The (111) face of tetragonal ZnSiBi₂ (P4̄m2, tetragonal) was studied in ML-r²SCAN+rVV10, where its work function equals 4.2 eV.
The (110) surface of Ir4Pb13 (P-4m2) was studied in ML-r2SCAN, where its work function equals 3.9 eV.
The (311) face of orthorhombic AgZn₂Ga₃ (Fddd, orthorhombic) was studied in ML-r2SCAN, where its work function equals 4.2 eV.
The (331) face of cubic LiAsGa₂ (Fm3̄m, cubic) was studied in ML-r2SCAN, where its work function equals 3.8 eV.
Within ML-r2SCAN, the (101̄2) face of hexagonal NbNiOs (P6₃/mmc, hexagonal) is found to have a work function of 4.6 eV.
Within ML-r²SCAN+rVV10, the (100) face of cubic La₇Zr (Fm3̄m, cubic) is found to have a work function of 2.9 eV.
The (101̄3) face of hexagonal Cs₂Au (P6₃/mmc, hexagonal) was studied in ML-r²SCAN+rVV10, where its work function equals 1.9 eV.
The (112) face of orthorhombic Ni₃Sn₄Hg₇ (Immm, orthorhombic) was studied in ML-r2SCAN, where its work function equals 4.2 eV.
Within ML-r2SCAN, the (110) face of cubic ordered FeTi₀.₅Zr₀.₅ (Fm3̄m, cubic) is found to have a work function of 4.2 eV.
The (202̄1) face of hexagonal LaNi₃Al₂ (P6/mmm, hexagonal) was studied in ML-r2SCAN, where its work function equals 3.6 eV.
Within ML-r2SCAN, the (001) face of monoclinic Zn₈Co₂Ga (C2/m, monoclinic) is found to have a work function of 4.2 eV.
Within ML-r2SCAN, the (101) face of orthorhombic Zn₈TiAu₃ (Pmmm, orthorhombic) is found to have a work function of 4.4 eV.